Estimated by a model fitted to DFT

1. hexagonal NbSe2(0001) deposited on rhombohedral Ba2NF(0001): ML-estimated r²SCAN+rVV10 (remark: this method failed a lab check: work of separation) interface separation energy 0.67 J/m2
2. trigonal HfTe2(0001) deposited on monoclinic Ni3Sn4(001): ML-estimated r²SCAN+rVV10 interface separation energy 0.6 J/m2
3. bcc Li(111) deposited on hexagonal MoC(11-20): ML-estimated r²SCAN+rVV10 interface separation energy 2.55 J/m2
4. trigonal PtSe2(0001) deposited on cubic SrHg(111): ML-estimated r²SCAN+rVV10 interface separation energy 1.14 J/m2